| formula | space group | system | functional | remark | result |
|---|---|---|---|---|---|
| LaPd₂Al₂ | I4/mmm | (213) slab | ML-r2SCAN | - | adsorption energy of H by r2SCAN -0.63 eV |
| P-31m Ta2N(10-10) on P-3m1 SrMg2Sb2(10-11), fit 2 | - | - | ML-r2SCAN+rVV10 with HSE06 band edges | this method failed a lab check | electron barrier 0.42 eV |
| amorphous Si50Zr39Ti11 oxide | - | - | ML-r2SCAN+rVV10 | a learned potential made the glass | density 3.56 g/cm³ |
| YCuMnO₄ | P2/m | - | ML-r2SCAN+U and HSE06 | - | electronic permittivity 5.05 |
| β-Ga₁.₅Al₀.₅O₃/β-InGaO₃ heterostructure (substrate: β-Ga₂O₃(010)) | - | - | an ML model of a dielectric-dependent hybrid with spin–orbit coupling | this method failed a lab check | hole barrier from the first layer into the second -0.14 eV |
| cubic Ir(100) contact to rhombohedral Al₄C₃(0001) | - | - | ML-r2SCAN+rVV10 with HSE06 band edges | this method failed a lab check | electron barrier 0.93 eV |
| Ba₂ZrTaS₆ | P2₁/c | - | ML-r2SCAN | - | plasma frequency 2.17 eV |
| Zr2Ni3Zn2 | P6422 | - | ML-r2SCAN | - | plasma frequency 2.54 eV |